Predictions of a model fitted to DFT for real and hypothetical materials (not calculations)

When monoclinic Zr2NiP (P21/m) is calculated with ML-r2SCAN, the single-crystal elastic constant C66 is 100 GPa.

We ran ML-r2SCAN on orthorhombic Sr2IrPdGe4 (Amm2) and found that its single-crystal elastic constant C66 is 41 GPa.

When tetragonal Sc5SbTe4 (I4/mmm) is calculated with ML-r2SCAN+rVV10, the single-crystal elastic constant C66 is 67 GPa.

When Ca2CoO3 (Immm) is calculated with ML-r2SCAN+U, the single-crystal elastic constant C66 is 65 GPa.

We ran ML-r2SCAN on triclinic Mg2Zn3InCu4Pt5 (P1) and found that its single-crystal elastic constant C66 is 67 GPa.

When orthorhombic CsLiTiO3 (Cmcm) is calculated with ML-r2SCAN, the single-crystal elastic constant C66 is 22 GPa.

When NiPtZn (C2/m) is calculated with ML-r2SCAN, the single-crystal elastic constant C66 is 98 GPa.

When tetragonal Ca3FeAg2 (P4/mmm) is calculated with ML-r2SCAN, the single-crystal elastic constant C66 is 21 GPa.

We ran ML-r2SCAN on tetragonal CdBeO2 (I-42d) and found that its single-crystal elastic constant C66 is 82 GPa.

When Sc3AsSe6 (P1) is calculated with ML-r2SCAN+rVV10, the single-crystal elastic constant C66 is 25 GPa.

When monoclinic Ti2SnSbRh6W6 (C2/m) is calculated with ML-r2SCAN, the single-crystal elastic constant C66 is 105 GPa.

When Nb3Ru3Pd2 (Pmmm) is calculated with ML-r2SCAN, the single-crystal elastic constant C66 is 133 GPa.

When orthorhombic Ta7VInPtRh4 (Cmmm) is calculated with ML-r2SCAN, the single-crystal elastic constant C66 is 75 GPa.

When monoclinic ScTi2Pt4As4 (Pm) is calculated with ML-r2SCAN, the single-crystal elastic constant C66 is 54 GPa.

We ran ML-r2SCAN on tetragonal TbCuSn2 (P4/nmm) and found that its single-crystal elastic constant C66 is 48 GPa.

We ran ML-r2SCAN+U on monoclinic LiMo2O4 (C2/c) and found that its single-crystal elastic constant C66 is 44 GPa.

When tetragonal Zr2TiPd (P4mm) is calculated with ML-r2SCAN, the single-crystal elastic constant C66 is 39 GPa.

When tetragonal Sn5Zn2Al (I4/mmm) is calculated with ML-r2SCAN, the single-crystal elastic constant C66 is 11 GPa.

When Cs2Tl2IrO4 (C2/m) is calculated with ML-r2SCAN+rVV10, the single-crystal elastic constant C66 is 10 GPa.

When LiBaSb (Pnma) is calculated with ML-r2SCAN+rVV10, the single-crystal elastic constant C66 is 27 GPa.

We ran ML-r2SCAN+rVV10 on orthorhombic NaF2 (Pbcn) and found that its single-crystal elastic constant C66 is 17 GPa.

We ran ML-r2SCAN on orthorhombic Ti2Fe3Ni18Rh (Fmmm) and found that its single-crystal elastic constant C66 is 132 GPa.

We ran ML-r2SCAN on tetragonal NiRuIr6 (P4/mmm) and found that its single-crystal elastic constant C66 is 233 GPa.

When orthorhombic Hf3Ge4 (Cmcm) is calculated with ML-r2SCAN, the single-crystal elastic constant C66 is 66 GPa.